Machine-learning estimates, not calculations

| Compound | Theory | Remark | W$_{sep}$ [J/m²] |
|---|---|---|---|
| Pm-3m LiTl(110) on Fm-3m ZrO2(111) | ML-predicted r2SCAN+rVV10 | this method failed a lab check: work of separation | 0.79 |
| tetragonal HfH$_{2}$(101) deposited on orthorhombic Ca$_{2}$SnO$_{4}$(010) | ML-predicted r2SCAN+rVV10 | this method failed a lab check: work of separation | 2.81 |
| bcc Li(110) deposited on tetragonal Ti$_{2}$N(111) | ML-predicted r2SCAN+rVV10 | - | 1.95 |
| cubic Ge(100) deposited on tetragonal ZnSiAs$_{2}$(100) | ML-predicted r2SCAN+rVV10 | - | 1.46 |
| body-centered tetragonal In(101) deposited on hexagonal Hf(0001) | ML-predicted r2SCAN+rVV10 | - | 2.8 |
| α-Pt$_{2}$Si(100) deposited on cubic SrS(100) | ML-predicted r2SCAN+rVV10 | this method failed a lab check: work of separation | 0.97 |
| P6/mmm LaCu2(0001) on R-3 BiI3(0001) | ML-predicted r2SCAN+rVV10 | this method failed a lab check: work of separation | 1.58 |
| tetragonal TaMoN(001) deposited on orthorhombic CaCl$_{2}$(110) | ML-predicted r2SCAN+rVV10 | this method failed a lab check: work of separation | 0.51 |
| rock salt-type LiF(110) covered by Sb(0001) | ML-predicted r2SCAN+rVV10 | this method failed a lab check: a work of adhesion's change between two substrates | 0.23 |
| Fd-3m LaNi2(110) on Pm-3m VTc(110) | ML-predicted r2SCAN+rVV10 | - | 3.65 |
| rhombohedral RbLaSe$_{2}$(10-14) deposited on tetragonal AgLaOS(001) | ML-predicted r2SCAN+rVV10 | - | 1.03 |
| orthorhombic perovskite-type NaTaO$_{3}$(001) covered by NiAl(110) | ML-predicted r2SCAN+rVV10 | this method failed a lab check: a work of adhesion's change between two substrates | 1.06 |
| monoclinic TaS$_{3}$(10-1) deposited on cubic Cs$_{2}$PbCl$_{6}$(110) | ML-predicted r2SCAN+rVV10 | this method failed a lab check: work of separation | 0.16 |
| I-42d AgGaSe2(101) on Fm-3m SrS(100) | ML-predicted r2SCAN+rVV10 | - | 0.46 |
| bcc Mo(100) deposited on monoclinic ZrSe$_{3}$(101) | ML-predicted r2SCAN+rVV10 | this method failed a lab check: work of separation | 2.9 |
| Mo-terminated rhombohedral MoB2-type MoB$_{2}$(0001) covered by Rh(111) | ML-predicted r2SCAN+rVV10 | this method has passed no lab check, and failed one on pairs that react | 5.48 |
| γ-AgI(100) deposited on chalcopyrite CuInTe$_{2}$(001) | ML-predicted r2SCAN+rVV10 | - | 1.23 |
| hexagonal WN(0001) deposited on orthorhombic Cu$_{2}$SnTe$_{3}$(101) | ML-predicted r2SCAN+rVV10 | - | 2.51 |
| Im-3m Na(110) on Fm-3m Mg2Sn(111) | ML-predicted r2SCAN+rVV10 | this method failed a lab check: work of separation | 0.62 |
| cubic LaPt$_{2}$(111) deposited on hexagonal Ti$_{2}$GaC(0001) | ML-predicted r2SCAN+rVV10 | - | 3.48 |
| Cu3Au(111) on TiN(110) (rock salt structure) | ML-predicted r2SCAN+rVV10 | this method has passed no lab check, and failed one on pairs that react | 2.57 |
| orthorhombic V$_{6}$Si$_{5}$(110) deposited on zinc-blende AlSb(110) | ML-predicted r2SCAN+rVV10 | this method failed a lab check: work of separation | 1.73 |
| cubic TaIr$_{3}$(100) deposited on monoclinic Ta$_{2}$O$_{5}$(110) | ML-predicted r2SCAN+rVV10 | this method failed a lab check: work of separation | 2.25 |
| cubic Xe(100) deposited on tetragonal Ag$_{2}$BaGeS$_{4}$(001) | ML-predicted r2SCAN+rVV10 | - | 0.17 |
| L12 ScRh$_{3}$(100) deposited on cubic Na$_{2}$S(111) | ML-predicted r2SCAN+rVV10 | this method failed a lab check: work of separation | 0.82 |
| Ibam SiS2(010) on P21/c Pb2O3(10-1) | ML-predicted r2SCAN+rVV10 | - | 0.26 |
| P63/mmc Be(0001) on I-42d AgGaSe2(101) | ML-predicted r2SCAN+rVV10 | this method failed a lab check: work of separation | 1.13 |
| spinel MgSc$_{2}$S$_{4}$(100) deposited on orthorhombic SiS$_{2}$(110) | ML-predicted r2SCAN+rVV10 | - | 0.15 |
| L12 ScRh$_{3}$(111) deposited on cubic AgBr(100) | ML-predicted r2SCAN+rVV10 | this method failed a lab check: work of separation | 1.6 |
| Pm-3m HfIr3(100) on P42/mnm IrO2(101) | ML-predicted r2SCAN+rVV10 | - | 4.48 |
| P63/mmc C(0001) on P63mc MgTe(10-10) | ML-predicted r2SCAN+rVV10 | this method failed a lab check: work of separation | 0.22 |
| cementite-type Cr$_{3}$C(011) deposited on triclinic HfZrO$_{4}$(001) [baddeleyite (001)] | ML-predicted r2SCAN+rVV10 | this method failed a lab check: work of separation | 2.71 |